Approximate values: calculated results with some random noise added.

System: Al on B's site next to Si on B's site in h-BN (P63/mmc); functional: approximate PBE0; charge-state transition level (0/+) referenced to the VBM: about 3.9 eV.
With the approximate PBE0 functional, the charge-state transition level (0/+) referenced to the VBM for C on O's site next to Si on Ga's site in β-Ga2O3 (C2/m) works out to 3.30 eV.
For a Cl dopant on a Te site neighboring a Cl dopant on a Te site in zinc-blende CdTe (remark: the host may rearrange around Cl_Te–Cl_Te(0)), the charge-state transition level (0/2+) referenced to the VBM expected from approximate r2SCAN is about 0.63 eV.
Method: approximate PBE0; property: charge-state transition level (-/0) referenced to the VBM; structure: a Na dopant on a Mg site neighboring a Na dopant on a Mg site in periclase (MgO); value: 1.40 eV.
For an Al dopant on a Hf site neighboring an O vacancy in monoclinic HfZrO₄ (Pc, monoclinic, an ordered alloy), the charge-state transition level (-/0) referenced to the VBM at the approximate r2SCAN level of theory is about 3.25 eV.
Next is a Na dopant on a Cu site neighboring a H interstitial in cubic Cu₂O (Pn-3m, cubic), where approximate r2SCAN puts the charge-state transition level (0/+) referenced to the VBM at about 0.34 eV.
The value we adopt for the approximate r2SCAN charge-state transition level (3+/4+) referenced to the VBM of a Mg dopant on a Sc site neighboring a N dopant on an O site in cubic Sc₂O₃ (remark: Mg_Sc–N_O(+4) can rearrange into a lower defect; the host may rearrange around Mg_Sc–N_O(+4)) is -0.21 eV.
Turning to a S dopant on an O site neighboring a W dopant on a Hf site in monoclinic HfO₂ (P2₁/c, monoclinic) (remark: a level of S_O–W_Hf may be missing), the approximate r2SCAN charge-state transition level (+/2+) referenced to the VBM amounts to 1.91 eV.
With exchange and correlation described by approximate HSE06, the charge-state transition level (2-/-) referenced to the VBM for a La dopant on an Al site neighboring an O vacancy in α-Al₂O₃ (R-3c, rhombohedral) is about 7.61 eV.
For a N dopant on an O site neighboring a Si dopant on an Y site in bixbyite Y₂O₃, the charge-state transition level (+/2+) referenced to the VBM expected from approximate HSE06 is 2.1 eV.
